Surrogate-model predictions for known or invented materials (not calculations).

Crystal  Symmetry  Functional  Result
Au-Ga compound Au2Ga  P-4m2  ML-r²SCAN  bulk elastic modulus 120 GPa
Li2LaYS4  P2/m  ML-r2SCAN+rVV10  hole effective mass mp* 1.16 m_e